Estimates for ideal, clean interfaces

According to surrogate r2SCAN+rVV10, the hexagonal AuSn(0001)/hexagonal WSe$_{2}$(0001) interface (remark: this method failed a lab check: work of separation) has a separation work of 0.5 J m⁻².